# A fitted model's guesses for real and hypothetical materials (not first-principles results)

1. Rb2BaNp2O7 (I4/mmm): ML-DFT (r2SCAN) mean electron effective mass 5 m_e
2. VMg$_2$YO$_6$ (Pnma): ML-DFT (r2SCAN) (remark: without LO-TO splitting) highest zone-center phonon frequency 866 cm-1